Within ML-r2SCAN meta-GGA, Au9 K2 Sn2 Zn2 [P-3m1] is found to have a G of 14.6 GPa.